Approximate values from a learned model (not simulated directly):

ML-r²SCAN+rVV10 predicts that triclinic Na3Hf3Ga4CuTe3Br19 (P-1, triclinic) has a formation energy of -1.23 eV/atom.